The ML-estimated volume per atom of Si2O2NCl lies near 15.90 Å³. The ML-estimated cell parameter a of Li4NiBi2 (I4/mcm) lies near 7.90 Å.